Compound  Space group  System  Method  Result
ZnCdGaTe3  C2221  -  an ML model of an optimally tuned hybrid with spin-orbit coupling  estimated band gap 1.5 eV
Sr2InGe2  P4/mbm  (100) face  an ML model of the study of adsorption in HSE06+D4 (starting from r2SCAN's structures)  N adsorption energy (HSE06+D4) 0.0 eV
NaGaSi  I4_1md  (110) face  ML-r²SCAN  surface energy per unit area 0.6 J/m^2
RhIr3RuGe3  Pm  (001) face  ML-RPBE  H adsorption energy (RPBE) -0.5 eV